Learned estimates of DFT results for real and hypothetical materials (not calculations)

compound & functional & remark & W$_{sep}$ [J/m^2] \\
\hline
C-ended W$_{2}$C(110) with a Zr(0001) overlayer & ML-r2SCAN+rVV10 & this method failed a lab check & 4.52 \\